# Approximate values from a learned model

Calculations on NH4CdAsO4·H2O (Pnma) with ML-HSE yield an estimated band-gap energy of 4.97 eV. With ML-r²SCAN, we obtain for CaMgAl4Si10Ge10O48 (P1) an E_f of -2.55 eV per atom.